Estimated by a model fitted to DFT

compound  method  remark  W_sep [J/m²]
P4/nmm ZrS(001) on Fd-3m MgCu2(100)  ML-predicted r2SCAN+rVV10  -  1.26
Pt₃Ge₂(100) [Pnma]/Nb₂B₃(010) [Cmcm] junction  ML-predicted r2SCAN+rVV10  -  4.48
TiTc(111) [Pm-3m]/hafnium disulfide (0001) [P-3m1] junction  ML-predicted r2SCAN+rVV10  this method failed a lab check: work of separation  1.96
F-43m ThNiSn(110) on Fd-3m La2Zr2O7(110)  ML-predicted r2SCAN+rVV10  -  1.01
V₃Sn(100) [Pm-3n]/LiPb(10-11) [R-3m] junction  ML-predicted r2SCAN+rVV10  -  2.14
ZrNi₃(10-11) [P6₃/mmc]/magnesium stannide (110) [Fm-3m] junction  ML-predicted r2SCAN+rVV10  this method failed a lab check: work of separation  2.82
silicon disulfide (010) [Ibam]/antimony selenide (100) [Pnma] junction  ML-predicted r2SCAN+rVV10  -  0.19
P63/mmc Er(10-10) on Pnma HfSi(110)  ML-predicted r2SCAN+rVV10  -  2.75
titanium(0001) in contact with Hf-terminated hafnium diboride (0001)  ML-predicted r2SCAN+rVV10  this method has passed no lab check, and failed one on pairs that react  4.48
potassium(110) in contact with N-terminated ε-TaN-structured tantalum nitride (11−21)  ML-predicted r2SCAN+rVV10  this method has passed no lab check, and failed one on pairs that react  1.33
gold(100) [Fm-3m]/titanium disilicide (001) [Cmcm] junction  ML-predicted r2SCAN+rVV10  -  2.65
sodium(110) [Im-3m]/discandium carbide (01-11) [P-3m1] junction  ML-predicted r2SCAN+rVV10  -  0.86